Properties predicted by machine learning for possibly hypothetical materials (not simulated directly)

formula & space group & theory & static εr \\
\hline
monoclinic In2ZnSe5 & C2, No. 5 & ML-r2SCAN and r2SCAN+rVV10 & 12 \\
rhombohedral WSi2N4 & R3m, No. 160 & ML-r2SCAN and r2SCAN+rVV10 & 9 \\
monoclinic Li8K4H9Br3O9 & C2, No. 5 & ML-r2SCAN & 7 \\
monoclinic KBC9N3F5 & P2_1/c, No. 14 & ML-r2SCANh & 3.7 \\
orthorhombic PdLi2Cl4 & Cmce, No. 64 & ML-r2SCAN & 8 \\
triclinic V2Fe4CdO12 & P1, No. 1 & ML-r2SCAN+U, with PBEsol+U's ε∞ & 19 \\
monoclinic C9H10ClNO3 & Cc, No. 9 & ML-r2SCAN and r2SCAN+rVV10 & 4.0 \\
monoclinic IrMgO4 & P2/c, No. 13 & ML-r2SCAN & 20 \\